Output of a DFT surrogate for possibly hypothetical materials (not calculations).

[ML-r²SCAN] tetragonal VAu6In [P4/mmm]: rms Fermi velocity ⟨v_F²⟩^(1/2) = 4.70 ×10⁵ m/s